Learned estimates of DFT results.

When the TiN(001)/α-MoB-type MoB(112) interface is calculated with ML-r2SCAN+rVV10 (remark: this method failed a lab check), the ideal work of separation (W_sep) is 2.22 J/m^2.